Estimates from a network trained on simulations for known or invented materials.

With ML-r2SCAN meta-GGA, we obtain for TiAl on Cd2SeTe(110) a specific interfacial energy of 0.52 J/m^2.